Estimated by a model fitted to DFT

Crystal & Functional & Remark & Result \\
\hline
LaSe(100) (Fm$\bar{3}$m) on top of W(100) (Pm$\bar{3}$n) & ML-r2SCAN+rVV10 & - & work of separation per unit area 2.25 J/m² \\
Fddd TiGe2(010) on P-3m1 SnSe2(0001) & ML-r2SCAN+rVV10 & this method failed a lab check: work of separation & work of separation per unit area 1.2 J/m² \\
K$_{2}$SiF$_{6}$(111) (Fm$\bar{3}$m) on top of Si$_{2}$N$_{2}$O(100) (Cmc2$_{1}$) & ML-r2SCAN+rVV10 & - & work of separation per unit area 0.21 J/m² \\
YSi$_{2}$(103) (I4$_{1}$/amd) on top of Ir$_{2}$P(110) (Fm$\bar{3}$m) & ML-r2SCAN+rVV10 & - & work of separation per unit area 3.06 J/m² \\
FeSn(10$\bar{1}$0) (P6/mmm) on top of TaRu(101) (P4/mmm) & ML-r2SCAN+rVV10 & - & work of separation per unit area 3.13 J/m² \\
V$_{3}$B$_{4}$(110) (Immm) on top of RbTmO$_{2}$(0001) (R$\bar{3}$m) & ML-r2SCAN+rVV10 & this method failed a lab check: work of separation & work of separation per unit area 0.48 J/m² \\
RuB$_{2}$(100) (Pmmn) on top of ZrRh$_{3}$(110) (Pm$\bar{3}$m) & ML-r2SCAN+rVV10 & - & work of separation per unit area 4.9 J/m² \\
I-42m NiSi3P4(100) on I-42m Cu2WS4(001) & ML-r2SCAN+rVV10 & - & work of separation per unit area 0.21 J/m² \\
Zr$_{3}$Si(110) (P4$_{2}$/n) on top of Nb$_{3}$Sn(100) (Pm$\bar{3}$n) & ML-r2SCAN+rVV10 & - & work of separation per unit area 3.82 J/m² \\
BaSnO$_{3}$(110) (Pm$\bar{3}$m) on top of InP(100) (F$\bar{4}$3m) & ML-r2SCAN+rVV10 & - & work of separation per unit area 1.37 J/m² \\
P63/mmc Ta2GaC(0001) on Fm-3m ZrB12(111) & ML-r2SCAN+rVV10 & - & work of separation per unit area 7.92 J/m² \\
Fm-3m Pt(111) on Pm-3m NdB6(111) & ML-r2SCAN+rVV10 & - & work of separation per unit area 3.38 J/m² \\
NbGe$_{2}$(10$\bar{1}$0) (P6$_{2}$22) on top of CuGaSe$_{2}$(101) (I$\bar{4}$2d) & ML-r2SCAN+rVV10 & this method failed a lab check: work of separation & work of separation per unit area 1.31 J/m² \\
Zr$_{3}$Al$_{3}$C$_{5}$(0001) (P6$_{3}$/mmc) on top of BaMoO$_{3}$(111) (Pm$\bar{3}$m) & ML-r2SCAN+rVV10 & - & work of separation per unit area 2.76 J/m² \\
MnP-structured PdSi(011)/La(001) interface & ML-r2SCAN+rVV10 & this method has passed no lab check, and failed one on pairs that react & interface separation energy 3.01 J/m² \\
NbN(10$\bar{1}$0) (P$\bar{6}$m2) on top of Pt$_{2}$Te$_{3}$(0001) (R$\bar{3}$m) & ML-r2SCAN+rVV10 & - & work of separation per unit area 0.4 J/m² \\